Estimated by a model fitted to DFT

Cu2O (space group Pn-3m), vacancy of Cu next to interstitial N | ML-predicted HSE06 | pair binding energy at total charge 0 2.35 eV
silicon, 1NN complex of interstitial Cu with Ag occupying one Si site | ML-predicted HSE06 (remark: shallow levels aren't counted) | 0/-1 charge-state transition energy above the VBM 0.75 eV
monoclinic HfO2, complex of F on the O site and an extra, interstitial Co atom | estimated HSE06 | equilibrium binding energy at the conduction band's bottom 0.86 eV
YF3 (space group Pnma), migration of interstitial cobalt, orthorhombic, charge +3 | surrogate r2SCAN | kinetic barrier to long-range diffusion 2 eV
zinc-blende InP, complex of Mg on the In site and interstitial Na | ML-predicted HSE06 | neutral-state association energy 1.73 eV
anatase TiO2, Fe in place of one Ti atom next to a Mg_Ti substitution | ML-estimated HSE06 (remark: shallow levels aren't counted) | transition level above valence band (+1/0) 1.04 eV
β-Ga2O3, W on Ga's site next to interstitial O | estimated HSE06 | binding energy, neutral complex from neutral partners 2.03 eV
Hf0.5Zr0.5O2 in hafnia's polar orthorhombic form, with Hf and Zr in alternate (001) planes, Li_i defect and a single F interstitial on neighbouring sites | ML-predicted HSE06 (remark: shallow levels aren't counted) | +1/0 transition level relative to the CBM (downward) 4.57 eV
bixbyite In2O3, P on In's site next to Si on In's site | ML-predicted HSE06 (remark: shallow levels aren't counted) | charge transition level (+3/+1) below the conduction band minimum 0.23 eV
beta-Si3N4 (space group P63/m), nearest-neighbor pair of Se at a N site and Fe in place of one Si atom | estimated HSE06 | fixed-charge binding energy (q = -1) 2.15 eV
α-quartz GeO2 (space group P3121), C on Ge's site next to interstitial N | ML-predicted HSE06 | binding energy for C_Ge(0) + N_i(0) → C_Ge–N_i(0) 1.52 eV
zinc-blende CdTe, N interstitial and Ag occupying one Cd site on neighbouring sites | ML-predicted HSE06 | binding energy (attraction positive) for Ag_Cd(-1) + N_i(-1) → Ag_Cd–N_i(-2) -0.31 eV
GaSb (space group F-43m), -2 state of the Ti_Ga–V_Ga complex, zinc-blende | estimated r2SCAN | energy barrier for diffusion (excluding formation) 1.76 eV
MgO, Pd atom at an interstitial site [+1], rock-salt | ML-r2SCAN | hopping barrier for long-range diffusion 0.5 eV
3C-SiC, complex of a germanium atom occupying a silicon site and a Nb_C substitution | ML-estimated HSE06 (remark: shallow levels aren't counted) | +2/+1 thermodynamic level (from VBM) 0.29 eV
C54 TiSi2, Ba_Si bound to a nearest-neighbour Si vacancy | ML-estimated r2SCAN | migration enthalpy 2.04 eV